Estimates for ideal, clean interfaces

I4/mcm Ta2Ni(110) grown on Fd-3m LaMg2(110)
functional: estimated r²SCAN+rVV10
work of separation per unit area: 3.2 J m⁻²

Pmn21 Cu2CdGeS4(010) grown on C2/c MgGeO3(11-1)
functional: estimated r²SCAN+rVV10
work of separation per unit area: 0.7 J m⁻²

Cmcm Zr3AlN(010) grown on P-31c Ti6O(0001)
functional: estimated r²SCAN+rVV10
work of separation per unit area: 3.8 J m⁻²

I4/mmm ZrH2(101) grown on P4/mmm TiAl(101)
functional: estimated r²SCAN+rVV10
work of separation per unit area: 2.7 J m⁻²

Im-3m Li(110) grown on R-3m LiCoO2(0001)
functional: estimated r²SCAN+rVV10
remark: this method failed a lab check: work of separation
work of separation per unit area: 1.6 J m⁻²

P6/mmm MgB2(10-11) grown on Fd-3m C(111)
functional: estimated r²SCAN+rVV10
remark: this method failed a lab check: work of separation
work of separation per unit area: 4.4 J m⁻²

F-43m InP(100) grown on Fm-3m KH(110)
functional: estimated r²SCAN+rVV10
work of separation per unit area: 1.1 J m⁻²

P4/mbm V3B2(201) grown on Fm-3m LiF(100)
functional: estimated r²SCAN+rVV10
remark: this method failed a lab check: work of separation
work of separation per unit area: 0.6 J m⁻²